# Neural-network predictions for materials that may not exist (not calculations)

SiN0.176 glass (ρ = 2.382 g/cm³) / ML-DFT (r2SCAN) (remark: a learned potential made the glass) / static dielectric constant: 16.3
B3PW3 in I4/m, no. 87, (121)-oriented surface / ML-DFT (r2SCAN) / surface energy γ: 1.68 J/m2